Approximate values from a learned model for known or invented materials

[ML-r2SCAN+rVV10] bcc K (100) on 2H-AgAlO2 (11-20) (remark: this method failed a lab check): work of separation = 1.1 J/m²
[ML-r2SCAN+rVV10] tetragonal Ca3BN3 (110) on monoclinic BiVO4 (010) (remark: this method failed a lab check): work of separation = 1.3 J/m²
[ML-r2SCAN+rVV10] hexagonal C (0001) on tetragonal MnF2 (100) (remark: this method failed a lab check): work of separation = 0.2 J/m²
[ML-r2SCAN+rVV10] Pnma Sr2Si(100) on R-3m Bi2GeTe4(0001) (remark: this method failed a lab check): work of separation = 0.9 J/m²
[ML-r2SCAN+rVV10] Fm-3m Li2S(110) on Pnma LaFeO3(100) (remark: this method failed a lab check): work of separation = 1.3 J/m²
[ML-r2SCAN+rVV10] P4/mmm TaRu(110) on I4/mmm CaO2(001) (remark: this method failed a lab check): work of separation = 7.0 J/m²
[ML-r2SCAN+rVV10] P6/mmm VB2(10-11) on Pn-3m SiC2N4(100) (remark: this method failed a lab check): work of separation = 1.2 J/m²
[ML-r2SCAN+rVV10] fcc Rh (110) on cubic TiN (100) (remark: this method failed a lab check): work of separation = 3.1 J/m²